A fitted model's guesses for materials that may not exist (not calculations):

## P63/mmc Mg(10-10)/Fm-3m K2Te(111) interface
ML-r²SCAN+rVV10 results
remark: this method failed a lab check
work of separation: 0.28 J/m²